All results below come from a machine-learned surrogate that estimates what the named method would give; none is a calculation or measurement. Some random noise has been added.

The ML-r2SCAN meta-GGA number for the work of separation (relaxed, with the impurity staying on whichever surface gives the lower energy) of the Ag(111)/Al-terminated 211 MAX-type Ti2AlC(0001) junction incorporating fluorine at 3.1 atoms per nm² (remark: not checked against measurements) is 1.6 J/m2.
Within the ML-HSE06 hybrid DFT approximation, the binding energy (positive means attraction) for neutral defects for the (O<sub>Ge</sub> + Hf<sub>i</sub>) complex in zincblende GeSi (ordered mixed crystal) takes the value 3.0 eV.
Note on an interstitial iron atom sitting between the HfH2 film and the Si(111) surface (remark: an idealized interface): interfacial segregation energy with ML-r2SCAN meta-GGA is -1.35 eV.
Checked the ML-r2SCAN meta-GGA separation energy per unit area (after relaxation, impurity kept on the side that minimizes the energy) for the Au(111)/rock salt-type NbC(110) interface with 1.1e15 oxygen atoms per square centimetre (remark: not checked against measurements) and got 0.3 J/m2.
For Sc on Ge's site next to Zn on Si's site in zinc-blende SiGe (F-43m, an ordered alloy), ML-HSE06 hybrid DFT gives the binding energy (neutral pair from neutral constituents, energy cost of separating the pair) as about 1.4 eV.
Checked the ML-r2SCAN meta-GGA impurity-modified work of separation for Ni(001) on TaN(001) (rock salt type) with carbon impurities at 4.2e14 cm⁻² trapped beneath the film (remark: not checked against measurements) and got 3.11 J/m2.
Within the ML-HSE06 hybrid DFT approximation, the interstitial detachment energy (cost of moving the added interstitial far from the cluster, all species neutral) for the Cr_i defect bound to a complex of one vacancy and two Te on adjoining lattice sites in diamond cubic Si (Fd-3m) takes the value 1.34 eV.
The value we adopt for the ML-HSE06 hybrid DFT stepwise interstitial binding energy of an interstitial nitrogen atom attached to a complex of one vacancy and three Al on adjoining lattice sites in Si (remark: all defects neutral) is 5.1 eV.
ML-r2SCAN+rVV10 predicts the relaxed work of separation (cost per unit area of detaching the film, with the impurity on the more favourable face) for a film of Ni(111) on N-terminated TaN(11-21) (ε-TaN type) with oxygen at an areal density of 4.8 nm^-2 at the interface (remark: this method has passed no lab check, and failed one on pairs that react) to be about 1.67 J/m2.
As for a defect pair of a Ti interstitial defect and a Ge vacancy in diamond-cubic germanium, the binding energy for neutral pair from neutral constituents (positive = bound) with ML-HSE06 hybrid DFT comes out at about 2.9 eV.
Checked the ML-HSE06 hybrid DFT binding energy (positive if they attract) (between neutral defects) for a complex of magnesium on a lattice site and sulfur on a lattice site in diamond cubic Si and got 3.12 eV.
We report the ML-HSE06 hybrid DFT total association energy (energy released when the vacancy and all dopants come together, all species neutral) for the vacancy-dopant cluster Ga3SnV in Ge as 2.7 eV.
Entry for a film of Sb(0001) on TiSi2(001) (C54 type) with 1.2e15 atoms/cm² of hydrogen at the interface (remark: not checked against measurements): ML-r2SCAN meta-GGA film-substrate work of separation (including relaxation, with the impurity remaining on the surface where it is more stable) = 0.4 J/m2.
For reference, the ML-r2SCAN meta-GGA segregation energy (energy change on moving the dopant from inside the semiconductor to its most stable interface site) for one boron atom in an interstitial position at the buried interface of Gd5Si3 (relaxed from COD 1533596)-covered Si(111) (remark: an idealized interface) is about -4.2 eV.
